Estimates for ideal, clean interfaces

Q: What does ML-predicted r²SCAN+rVV10 give for I4/mcm Ta5Si3(110) on P63/mmc Ti(0001)?
A: The interface separation energy is 5.07 J m-2.

Q: What does ML-predicted r²SCAN+rVV10 give for an InSiTe3(0001)/HfGeO4(112) junction?
A: The interface separation energy is 0.37 J m-2.

Q: What does ML-predicted r²SCAN+rVV10 give for P63mc AlN(10-10) on I4/mmm Cs2HgO2(110)?
A: The interface separation energy is 1.39 J m-2.

Q: What does ML-predicted r²SCAN+rVV10 give for a Co2FeAl(111)/NdCd(111) junction?
A: The interface separation energy is 3.24 J m-2.

Q: What does ML-predicted r²SCAN+rVV10 give for a Ni2Si(100)/YMg(110) junction?
A: The interface separation energy is 3.63 J m-2.

Q: What does ML-predicted r²SCAN+rVV10 give for an AlB2-type YSi2(10-10)/YSe(100) junction?
A: The interface separation energy is 1.56 J m-2.

Task: estimate the ML-predicted r²SCAN+rVV10 result for a Ta2GaC(0001)/MnSb(10-10) junction.
Answer: interface separation energy 3.02 J m-2

Q: What does ML-predicted r²SCAN+rVV10 give for the interface between Al(111) and ZrC(110) (remark: this method has passed no lab check, and failed one on pairs that react)?
A: The work of interfacial separation per unit area is 3.78 J m-2.

Q: What does ML-predicted r²SCAN+rVV10 give for an YPt3(111)/Ca2SnO4(010) junction (remark: this method failed a lab check: work of separation)?
A: The interface separation energy is 2.12 J m-2.

Q: What does ML-predicted r²SCAN+rVV10 give for a Ru(10-11)/TiH2(101) junction?
A: The interface separation energy is 3.84 J m-2.

Q: What does ML-predicted r²SCAN+rVV10 give for a KAuO2(001)/GdGaO3(001) junction?
A: The interface separation energy is 0.4 J m-2.

Q: What does ML-predicted r²SCAN+rVV10 give for a VNi3(001)/RbDyS2(0001) junction (remark: this method failed a lab check: work of separation)?
A: The interface separation energy is 0.42 J m-2.

Task: estimate the ML-predicted r²SCAN+rVV10 result for a NiAs(10-11)/Sr2NI(0001) junction (remark: this method failed a lab check: work of separation).
Answer: interface separation energy 0.36 J m-2

Q: What does ML-predicted r²SCAN+rVV10 give for an AuSn(10-11)/IrO2(110) junction?
A: The interface separation energy is 2.28 J m-2.

Task: estimate the ML-predicted r²SCAN+rVV10 result for a W5Si3(101)/YAg(100) junction.
Answer: interface separation energy 3.73 J m-2

Q: What does ML-predicted r²SCAN+rVV10 give for Im-3m Fe(110) on P63/mmc ZrNi3(10-10)?
A: The interface separation energy is 4.34 J m-2.

Task: estimate the ML-predicted r²SCAN+rVV10 result for a MgBe2N2(0001)/MgSiAs2(100) junction.
Answer: interface separation energy 1.03 J m-2

Task: estimate the ML-predicted r²SCAN+rVV10 result for the interface between Pb(001) and RuO2(100) (remark: this method has passed no lab check, and failed one on pairs that react).
Answer: work of interfacial separation per unit area 1.18 J m-2

Q: What does ML-predicted r²SCAN+rVV10 give for the interface between Pt(001) and Ti-terminated Ti3SiC2(0001) (remark: this method has passed no lab check, and failed one on pairs that react)?
A: The work of interfacial separation per unit area is 6.78 J m-2.

Task: estimate the ML-predicted r²SCAN+rVV10 result for a Cu3Au(111)/Cu2ZnGeS4(103) junction (remark: this method failed a lab check: work of separation).
Answer: interface separation energy 1.28 J m-2

Task: estimate the ML-predicted r²SCAN+rVV10 result for a Pb2ZrTiO6(110) [perovskite (100)]/Cu2ZnSiTe4(001) junction.
Answer: interface separation energy 0.92 J m-2

Task: estimate the ML-predicted r²SCAN+rVV10 result for a PtTe(0001)/CaBr2(010) junction (remark: this method failed a lab check: work of separation).
Answer: interface separation energy 0.19 J m-2

Task: estimate the ML-predicted r²SCAN+rVV10 result for a Sn(100)/Ba2ZnO3(010) junction (remark: this method failed a lab check: work of separation).
Answer: interface separation energy 0.48 J m-2

Q: What does ML-predicted r²SCAN+rVV10 give for a ScTe(10-10)/PtTe(0001) junction?
A: The interface separation energy is 0.34 J m-2.

Task: estimate the ML-predicted r²SCAN+rVV10 result for a Ta3AlC2(0001)/GaS(0001) junction (remark: this method failed a lab check: work of separation).
Answer: interface separation energy 1.54 J m-2

Q: What does ML-predicted r²SCAN+rVV10 give for a Lu(0001)/Ca(100) junction?
A: The interface separation energy is 1.61 J m-2.

Q: What does ML-predicted r²SCAN+rVV10 give for a Sn(101)/LaNi2(111) junction?
A: The interface separation energy is 2.48 J m-2.

Task: estimate the ML-predicted r²SCAN+rVV10 result for the interface between La(001) and Ta2O5(100) (remark: this method failed a lab check: a work of adhesion's change between two substrates).
Answer: work of interfacial separation per unit area 1.89 J m-2

Task: estimate the ML-predicted r²SCAN+rVV10 result for an Y3Ge5(010)/Sr(0001) junction.
Answer: interface separation energy 1.5 J m-2

Task: estimate the ML-predicted r²SCAN+rVV10 result for an In2Se3(10-10)/K2S3(100) junction.
Answer: interface separation energy 0.46 J m-2

Task: estimate the ML-predicted r²SCAN+rVV10 result for a TaNi2(001)/HgIn(10-14) junction.
Answer: interface separation energy 2.94 J m-2

Task: estimate the ML-predicted r²SCAN+rVV10 result for a PtSb(10-10)/Cu2ZnGeSe4(101) junction (remark: this method failed a lab check: work of separation).
Answer: interface separation energy 0.83 J m-2